Neural-network predictions for materials that may not exist (not calculations)

- monolayer GaTe on Ta(111): ML-r2SCAN+rVV10 energy per unit area to separate the interface into unrelaxed slabs 4.33 J m-2
- Bi2O2Se(103)/BiFeO3(11-20), lattice match 2: ML-r2SCAN+rVV10 with HSE06 band edges hole barrier from Bi2O2Se into BiFeO3 1.04 eV
- cubic barium triselenide (BaSe3) (No. 221): ML-r2SCAN meta-GGA shear elastic modulus 20.7 GPa
- amorphous HfSiO4 covered by W3Ni: ML-r2SCAN meta-GGA (remark: a learned potential made the glass) work per unit area to separate the interface without relaxation 1.59 J m-2
- Ag2BeGeS4 (Pmn21), temperature: 300: ML-r2SCAN meta-GGA isotopically pure average lattice thermal conductivity at 300 K (r2SCAN, BTE) 1.35 W/(m·K)
- I-4 Ni3P(110) on C2/c Y2GeO5(110): ML-r2SCAN+rVV10 with HSE06 band edges (remark: this method failed a lab check) n-SBH 2.18 eV
- HfC on AlGaSb2(110): ML-r2SCAN with HSE06 band edges (remark: this method failed a lab check) n-SBH 0.34 eV
- monoclinic AgB4O6F (No. 5), silver vacancy migration, ion charge: 1, path: the easiest: ML-r2SCAN on a learned potential's paths migration barrier 0.66 eV
- rhombohedral Ni3MgP2 (No. 166): ML-r2SCAN+rVV10 (remark: without LO-TO splitting) highest phonon wavenumber at q = 0 (without LO–TO splitting) 422 cm-1
- Mg2Pt4Ge (P4/mmm), (111) surface: ML-r2SCAN meta-GGA workfunction 4.53 eV
- orthorhombic Tb2SrTe4 (1 0 0) (No. 62): ML-r2SCAN meta-GGA (remark: 4f levels left out) ionization energy 4.85 eV
- rhombohedral Zn13P2 (10-11) (No. 166): ML-r2SCAN meta-GGA workfunction 4.27 eV